Q: What does ML-GW (G₀W₀@r2SCAN) give for Ba3La2Ce3O12 (space group P-62m, no. 189)?
A: The estimated bandgap energy is 4.5 eV.

Q: What does ML-r2SCAN+rVV10 give for Cmcm NiB(010) on Fm-3m NaBr(100) (remark: this method failed a lab check)?
A: The work of separation is 0.4 J/m2.

Q: What does ML-r²SCAN give for Mn3Ga2Pt3 (space group P63/mmc, no. 194)?
A: The enthalpy of formation is -0.6 eV per atom.

Task: estimate the ML-GGA-PBEsol result for W8C5 (space group R-3m, no. 166).
Answer: estimated bandgap energy 0.0 eV

Q: What does ML-r²SCAN give for a (20-21) slab of LiMgPt2Ga2 (space group P-3m1, no. 164)?
A: The work function is 3.8 eV.

Q: What does ML-r²SCAN give for LiLa2PtO6 (space group P21/c, no. 14)?
A: The B0 is 120 GPa.

Task: estimate the ML-r2SCAN with HSE06's shift result for amorphous Si65Al35 oxynitride with 29% N (remark: a learned potential made the glass; this method failed a lab check).
Answer: estimated optical band gap (Tauc) 5.6 eV

Q: What does ML-r2SCAN+rVV10 give for a VB (010) (Cmcm)/BaMg2As2 (0001) (P-3m1) stack (remark: this method failed a lab check)?
A: The work of separation is 2.2 J/m2.

Q: What does ML-r²SCAN give for a (001) slab of Gd21Ta22Se8S2 (space group Fmmm, no. 69)?
A: The γ_surf is 0.7 J/m2.

Task: estimate the ML-r2SCAN+rVV10 result for Rb3SiTe3 (space group P321, no. 150).
Answer: B0 16 GPa

Q: What does ML-r2SCAN+rVV10 with HSE06 band edges give for the Ni (001)/ZnTiO3 (10−14) (ilmenite structure) interface?
A: The n-type Schottky barrier height is 1.5 eV.

Q: What does ML-r2SCAN+rVV10 with HSE06 band edges give for the Ta2C (10-10) (P-3m1)/BaSrTi2O6 (100) (I4mm) [perovskite (110)] interface (remark: this method failed a lab check)?
A: The n-type Schottky barrier height is 0.1 eV.